Approximate values from a learned model for materials that may not exist:

Pb₃Ni₃MnO₈ [C2/m] by ML-r2SCAN+U -> estimated bandgap energy 0.79 eV